At the ML-r²SCAN level, CuRuO3 (R3c) shows a magnetic polarization J of 0.316 T.